Surrogate-model predictions

| Formula | Theory | Work per unit area to separate the interface into two free surfaces [J/m2] |
|---|---|---|
| cubic BaS(100)/trigonal CaMg2N2(0001) interface | ML-r2SCAN+rVV10 | 0.57 |
| tetragonal ZrH2(101)/orthorhombic V2C(110) interface | ML-r2SCAN+rVV10 | 3 |